Formula	Space group	System	Method	Median free path ℓ of the phonons that carry heat [nm]
C30H22Co2N4O10	Imm2	at 300 K	ML-r2SCAN+rVV10	11.7
Cu₂MgO₃	P3̄m1, no. 164	temp. 300 K	ML-r2SCAN+U	38
CaCo(CO3)2	R-3	at 300 K	ML-r2SCAN+U	16.2
Ac₂O₃Te₆Zr₃	Pnma, no. 62	temp. 300 K	ML-r2SCAN	22.5
CoMnO₆Pr₂	P2₁/c, no. 14	temp. 300 K	ML-r2SCAN+U	56
Ca₅Cr₄Fe₂Ge₂O₂₀Ti	P2₁, no. 4	temp. 300 K	ML-r2SCAN+U	36.4
HfO₆SrTe	P3̄1c, no. 163	temp. 300 K	ML-r2SCAN	31.4
CsPZn	P4/nmm, no. 129	temp. 300 K	ML-r2SCAN	18.8
As₄Th₃	I4̄3d, no. 220	temp. 300 K	ML-r2SCAN+rVV10	30.4
GeLi₂Se₃	Cc, no. 9	temp. 300 K	ML-r2SCAN	53
Br₂Pb₂Se	Pna2₁, no. 33	temp. 300 K	ML-r2SCAN+rVV10	8.1
HgScAlS4	P63/m	at 300 K	ML-r2SCAN	24.5